Machine-learning estimates, not calculations

[ML-estimated HSE06] m-hafnium oxide, Mn–F defect pair (Mn(Hf)–F(i)): E_bind (energy released on pairing) for Mn(Hf)^{+} + F(i)^{0} → (Mn(Hf)-F(i))^{+} = 0.54 eV
[surrogate HSE06] zinc-blende gallium arsenide, Cd–Zn defect pair (Cd(Ga)–Zn(Ga)): E_bind (energy released on pairing) for Cd(Ga)^{-} + Zn(Ga)^{-} + h⁺ → (Cd(Ga)-Zn(Ga))^{-} = -0.02 eV
[surrogate r2SCAN] wurtzite aluminum nitride (P63mc, hexagonal), Ba diffusing interstitially, 2+ charge state: migration barrier = 1.17 eV
[estimated HSE06] monoclinic zirconia, Ca–Cr defect pair (Ca(Zr)–Cr(i)) (remark: shallow levels aren't counted): charge-state transition level (2-/3-) referenced to the VBM = 5.16 eV
[ML-predicted HSE06] 4H-silicon carbide (P63mc, hexagonal), Mn diffusing interstitially, 1+ charge state: migration barrier = 3.44 eV
[surrogate r2SCAN] θ-alumina (C2/m, monoclinic), vacancy-mediated Te diffusion on the O sublattice, 2+ charge state: migration barrier = 3.02 eV
[estimated HSE06] diamond cubic silicon, Ag–Sn defect pair (Ag(Si)–Sn(Si)): E_bind (energy released on pairing) for E_F at the VBM = 0.34 eV
[estimated HSE06] low quartz (silica), Al–Se defect pair (Al(Si)–Se(O)): E_bind (energy released on pairing) for Al(Si)^{0} + Se(O)^{2+} → (Al(Si)-Se(O))^{2+} = 3.24 eV
[ML-estimated HSE06] β-gallium oxide, C–K defect pair (C(i)–K(i)) (remark: shallow levels aren't counted): charge-state transition level (3+/2+) referenced to the VBM = 2.01 eV
[ML-HSE06] wurtzite gallium nitride, complex of a Mg substitutional on Ga and a vanadium interstitial (remark: shallow levels aren't counted): charge-state transition level (+/0) referenced to the VBM = 2.61 eV
[ML-estimated HSE06] HZO (Pc, monoclinic), P–W defect pair (P(Zr)–W(Hf)), an ordered alloy: E_bind (energy released on pairing) for E_F at midgap = 0.53 eV